Crystal & Symmetry & System & Theory & Remark & Result \\
\hline
Li2CdSnS4 & I-42m & - & ML-r2SCAN & - & ion-clamped dielectric constant 4.73 \\
Cu2Al5 & P6_3/mmc, hexagonal & - & ML-r2SCAN & - & formation energy per atom -0.10 eV atom⁻¹ \\
Fr5GaSe4 & P2_1/m, monoclinic & - & ML-r2SCAN+rVV10 & - & formation energy per atom -1.23 eV atom⁻¹ \\
ruthenium dinitride & P4_2/mnm, tetragonal & (1 0 0) slab & ML-r2SCAN & - & F adsorption energy (r2SCAN) -0.26 eV \\
GeCd3S4 & P-43m & - & ML-r2SCAN and r2SCAN+rVV10 & - & ion-clamped dielectric constant 6.58 \\
BaAg4S3 & Cmcm, orthorhombic & - & ML-r2SCAN & - & effective mass (holes) 0.57 m_e \\
amorphous Mg22As22Se41Te15 & - & - & ML-r2SCAN with HSE06's shift & a learned potential made the glass; this method failed a lab check & predicted optical gap E_opt from Tauc extrapolation 1.57 eV \\
TiMgC2 & R-3m & neutral C vacancy, C-rich & ML-r2SCAN & - & defect formation enthalpy ΔH_f -0.25 eV \\
Mg3Rh2PdSn3 & P-62m, hexagonal & - & ML-r2SCAN & - & bare plasma frequency ω_pl 4.26 eV \\
Fm-3m Li2S(111) on R-3m RbTmO2(0001), fit 2 & - & - & ML-r2SCAN+rVV10 with HSE06 band edges & 4f levels left out & valence-band offset (Li2S minus RbTmO2) -2.84 eV \\
1L-MoTe2 on a ZrN(100) electrode & - & - & ML-r2SCAN+rVV10 with HSE06 band edges & this method failed a lab check & n-SBH 0.40 eV \\
Sc6Mg5Sb & Cmmm, orthorhombic & (1 3 0) slab & ML-BEEF-vdW, on RPBE's structures & - & H adsorption energy (BEEF-vdW) -0.98 eV \\
cubic perovskite strontium metasilicate & - & Dy incorporated on the Sr sublattice & ML-HSE06 & further charges may be stable; 4f levels left out & (0/+) CTL above the VBM 4.86 eV \\
MgSc3PtN5 & Cm, monoclinic & neutral N vacancy, N-rich & ML-r2SCAN & - & defect formation enthalpy ΔH_f 0.73 eV \\
Hf2Ti7SnN4 & Cmmm, orthorhombic & (0 2 1) slab & ML-r2SCAN & - & γ_surf 1.98 J/m2 \\
Rh26Pd27Sn27 & F-43m, cubic & - & ML-r2SCAN & - & bulk modulus 164 GPa \\
Y2Ag10SnAu8 & Cmmm, orthorhombic & - & ML-r2SCAN & - & bare plasma frequency ω_pl 4.66 eV \\
interface of InP with AlAsSb (Sb content 75%) grown on GaAs(001) & - & - & ML-HSE06+SOC & this method failed a lab check & valence-band offset (InP minus AlAs0.25Sb0.75) -0.82 eV \\
amorphous ZrO2/Ir3Co interface & - & - & ML-r2SCAN & a learned potential made the glass & unrelaxed work of adhesion 2.02 J/m2 \\
La7Y4GaB12O36 & P-1, triclinic & - & ML-r2SCAN & - & bulk modulus 138 GPa \\
bcc chromium metal & - & Si as a dilute alloying solute & ML-r2SCAN & - & E_sol relative to the pure solute element -0.51 eV \\
Bi2In4S9 & P-3c1, trigonal & - & ML-r2SCAN and r2SCAN+rVV10 & - & static relative permittivity 25.6 \\
ScSi3N3O3 & Cmcm & interstitial N, in the growth that favours it most & ML-r2SCAN with HSE06 band edges & further charges may be stable & defect formation enthalpy with the Fermi energy at midgap 4.67 eV \\
Ba3MoO6 & R3, rhombohedral & - & ML-PBEsol+U & - & ion-clamped dielectric constant 4.66 \\
Sr2Pd2Bi & P4/mbm, tetragonal & (2 0 1) slab & ML-r2SCAN+rVV10 & - & E_vac − E_F 3.16 eV \\
Hf2Mg4ZrIn7 & P2/c, monoclinic & - & ML-r2SCAN & - & bulk modulus 71 GPa \\
non-crystalline Si0.62Mg0.38O1.3N0.21 & - & - & ML-r2SCAN with HSE06's shift & a learned potential made the glass; this method failed a lab check & predicted optical gap E_opt from Tauc extrapolation 5.66 eV \\
indium monosulfide & P6_3/mmc, hexagonal & (0001) slab & ML-r2SCAN & - & IP 6.35 eV \\
SrZn2P2(0001)/Y2MoO6(100) heterostructure & - & - & ML-r2SCAN+rVV10 with HSE06 band edges & - & valence-band offset (SrZn2P2 minus Y2MoO6) 2.43 eV \\
Ca2Ag4Ir3O15 & Pnna, orthorhombic & - & ML-r2SCAN & - & predicted band-gap energy 0.00 eV \\
Cs3RbTa4Ge4S20 & P-1 & - & ML-r2SCAN & - & predicted band-gap energy 1.82 eV \\
MnYPtSb & Amm2, orthorhombic & - & ML-r2SCAN & - & bare plasma frequency ω_pl 2.41 eV \\